Predictions of a model fitted to DFT for materials that may not exist (not first-principles results)

the Ca₉As₃P₂Pt₃₂(0001) surface (R3̄m, #166) was studied in ML-PBEsol, where its surface energy γ equals 1.23 J/m2.